# Output of a DFT surrogate for possibly hypothetical materials (not simulated directly)

With ML-DFT (r2SCAN), we obtain for Gd3Fe5O12 (Ia-3d) (remark: without LO-TO splitting) a maximum zone-center phonon frequency (no LO-TO splitting) of 705 cm-1.
With ML-r²SCAN+U, we obtain for Rb<sub>2</sub>Pu<sub>2</sub>MnNi<sub>5</sub>S<sub>10</sub> (#139) (remark: without LO-TO splitting) a maximum zone-center phonon frequency (no LO-TO splitting) of 366 cm-1.
With ML-r²SCAN+U, we obtain for CaFe<sub>2</sub>(SeO<sub>3</sub>)<sub>4</sub> (#10) (remark: without LO-TO splitting) a maximum zone-center phonon frequency (no LO-TO splitting) of 871 cm-1.
Calculations on Ti<sub>4</sub>Ga<sub>6</sub>Te<sub>3</sub>O<sub>24</sub> (#46) with ML-r²SCAN+U (remark: without LO-TO splitting) yield a maximum zone-center phonon frequency (no LO-TO splitting) of 849 cm-1.
With ML-DFT (r2SCAN), we obtain for Zr<sub>3</sub>Fe<sub>2</sub>Pd (#123) (remark: without LO-TO splitting) a maximum zone-center phonon frequency (no LO-TO splitting) of 240 cm-1.
With ML-DFT (r2SCAN), we obtain for Ti24Sb8Pd3Rh (R3m) (remark: without LO-TO splitting) a maximum zone-center phonon frequency (no LO-TO splitting) of 308 cm-1.
Calculations on Cs<sub>3</sub>MgSn<sub>3</sub>B<sub>5</sub>O<sub>13</sub> (#38) with ML-DFT (r2SCAN) (remark: without LO-TO splitting) yield a maximum zone-center phonon frequency (no LO-TO splitting) of 1480 cm-1.
With ML-DFT (r2SCAN), we obtain for BaCa(GeO<sub>3</sub>)<sub>2</sub> (#150) (remark: without LO-TO splitting) a maximum zone-center phonon frequency (no LO-TO splitting) of 837 cm-1.
With ML-PBEsol+U, we obtain for VW3Mg8 (P-6m2) (remark: without LO-TO splitting) a maximum zone-center phonon frequency (no LO-TO splitting) of 340 cm-1.
Calculations on Rb3CaMnMo2O8 (P2) with ML-DFT (r2SCAN) (remark: without LO-TO splitting) yield a maximum zone-center phonon frequency (no LO-TO splitting) of 747 cm-1.
With ML-DFT (r2SCAN), we obtain for K<sub>14</sub>Pb<sub>17</sub>O<sub>24</sub> (#1) (remark: without LO-TO splitting) a maximum zone-center phonon frequency (no LO-TO splitting) of 612 cm-1.
Calculations on Sc<sub>4</sub>Co<sub>12</sub>B<sub>3</sub>Ru (#221) with ML-DFT (r2SCAN) (remark: without LO-TO splitting) yield a maximum zone-center phonon frequency (no LO-TO splitting) of 584 cm-1.
With ML-r²SCAN+U+rVV10, we obtain for RbSrUBr<sub>6</sub> (#163) (remark: without LO-TO splitting) a maximum zone-center phonon frequency (no LO-TO splitting) of 177 cm-1.
Calculations on ZrNi<sub>4</sub>P<sub>2</sub> (#136) with ML-DFT (r2SCAN) (remark: without LO-TO splitting) yield a maximum zone-center phonon frequency (no LO-TO splitting) of 403 cm-1.
Calculations on CaAsP<sub>2</sub> (#2) with ML-DFT (r2SCAN) (remark: without LO-TO splitting) yield a maximum zone-center phonon frequency (no LO-TO splitting) of 448 cm-1.
Calculations on CsGaF4 (P-62m) with ML-DFT (r2SCAN) (remark: without LO-TO splitting) yield a maximum zone-center phonon frequency (no LO-TO splitting) of 596 cm-1.